Neural-network predictions for real and hypothetical materials

| Formula | Space group | Functional | Average electron effective mass [m0] |
|---|---|---|---|
| KIn(SO<sub>4</sub>)<sub>2</sub> | #148 | ML-DFT (r2SCAN) | 0.71 |
| CsB<sub>3</sub>O<sub>3</sub>F<sub>2</sub>(OH)<sub>2</sub> | #14 | ML-DFT (r2SCAN) | 0.57 |
| Cs<sub>2</sub>AgCl<sub>2</sub>F<sub>2</sub> | #64 | ML-r2SCAN+rVV10 | 6.8 |
| Rb3TlSi2Te6 | C2/m | ML-r2SCAN+rVV10 | 0.72 |
| C<sub>10</sub>H<sub>24</sub>Br<sub>3</sub>HgN | #2 | ML-r2SCAN+rVV10 | 1.45 |
| ZrTiV3AsO12 | P1 | ML-r2SCAN+U | 5.1 |
| Sr<sub>8</sub>Ge<sub>4</sub>Te<sub>9</sub>Se<sub>3</sub> | #165 | ML-r2SCAN+rVV10 | 0.34 |
| C<sub>18</sub>H<sub>32</sub>ZnN<sub>6</sub>O<sub>8</sub> | #5 | ML-r2SCAN+rVV10 | 8.1 |